Neural-network predictions for materials that may not exist:

| Crystal | Symmetry | System | Functional | Remark | Result |
|---|---|---|---|---|---|
| MgAl2GeN4 | Cmc2_1 | neutral nitrogen vacancy, N-rich limit | ML-r²SCAN | - | formation enthalpy 4.59 eV |
| amorphous 50.4Ta2O5–20.5B2O3–29.1HfO2 (mol%) | - | - | ML-r2SCAN+rVV10 | a learned potential made the glass | elastic modulus (E) 87 GPa |
| film of Os (0001) on MgGa2O4 (001) | - | - | ML-r2SCAN+rVV10 | this method failed a lab check | work of separation 1.08 J/m^2 |
| rhombohedral Bi2Te3 (0001)/tetragonal Cu2ZnGeS4 (001) interface | - | - | ML-r2SCAN+rVV10 with HSE06 band edges | - | valence band offset (Bi2Te3 relative to Cu2ZnGeS4) -0.35 eV |
| Mg3Hf | P6_3/mmc | magnesium vacancy migration, path: the easiest | ML-r2SCAN on a learned potential's paths | - | migration energy barrier 0.41 eV |
| Sr2Y6Nb4Ir3Ru9 | C2/m | - | ML-r²SCAN | without LO-TO splitting | top zone-centre optical mode 278 cm-1 |
| a-As4Te77Se19 | - | - | ML-r2SCAN+rVV10 | a learned potential made the glass | per-atom formation energy 0.11 eV/atom |
| SiFe2 | R-3 | - | ML-GGA-PBEsol | - | electron-phonon resistivity at 300 K 62 uOhm cm |
| Mg6Ag2Zn | P-3m1 | (0001) surface | ML-r2SCAN+rVV10 | - | work function φ 3.79 eV |
| ZrPd6Al5 | P-1 | (011) surface | ML-r2SCAN+rVV10 | - | surface energy 1.82 J/m^2 |
| TlInTe2 | I4/mcm | - | ML-r²SCAN | - | ion-clamped dielectric constant (r²SCAN) 11.1 |
| Mg3Ga13 | Amm2 | neutral Ga vacancy, Ga-rich | ML-r²SCAN | - | formation enthalpy -0.17 eV |